Neural-network predictions for possibly hypothetical materials

rhombohedral Zr2Ti3ZnB8 (R-3m)
functional: ML-DFT-PBEsol
estimated bandgap: 0.0 eV